Surrogate-model predictions

Within ML-estimated r2SCAN+rVV10, cubic Li2Se(110) with a hexagonal NaO(10-10) overlayer is found to have a work of separation of 1.28 J/m².
Al3Sc(111) bonded to Mo2N(001) was studied in ML-estimated r2SCAN+rVV10 (remark: this method has passed no lab check, and failed one on pairs that react), where its work of separation equals 3.06 J/m².